Surrogate-model predictions

tetragonal Cu2CdGeSe4(001) covered by α-Al(100) | estimated r2SCAN+rVV10 (remark: this method failed a lab check: work of separation) | W_sep 1 J m⁻²